Calculated results with some random noise added

Within approximate HSE06, the nearest-neighbour configuration of a single F interstitial and the H_i defect in monoclinic HfO2 (remark: F_i–H_i can rearrange into a lower defect) is found to have a thermodynamic charge transition level (+1/0) from the valence band of 0.75 eV. Sc on Ga's site next to interstitial F in wurtzite GaN was studied in approximate HSE06 (remark: Sc_Ga–F_i(+1) can rearrange into a lower defect; Sc_Ga–F_i can rearrange into a lower defect; the host may rearrange around Sc_Ga–F_i(+1)), where its +1/-1 charge-state transition energy above the VBM equals 0.91 eV. Within approximate HSE06, N in place of one O atom in alpha-quartz GeO2 is found to have an energy of the +1/0 transition above the valence band top of 1.82 eV. Within approximate HSE06, B on C's site next to interstitial F in 4H-SiC (remark: B_C–F_i(+4) may not be converged) is found to have a thermodynamic +4/+2 level above the valence band of 0.59 eV. Within approximate HSE06, substitutional W on the Hf site immediately neighbouring the F_O substitutional defect in HfZrO4 (Pc) (an ordered alloy) is found to have a transition level for +1/0 relative to the VBM of 4.17 eV.